{"compound": "P-3m1 Ag2BaS2(10-11) on P63/mmc NiSb(10-10)", "method": "ML-r2SCAN+rVV10", "remark": "this method failed a lab check", "work of separation W_sep [J m⁻²]": 0.63}
{"compound": "amorphous Al52Si48 oxynitride with 20% N", "method": "ML-r2SCAN meta-GGA", "remark": "a learned potential made the glass", "predicted band gap Eg including band-tail states [eV]": 3.64}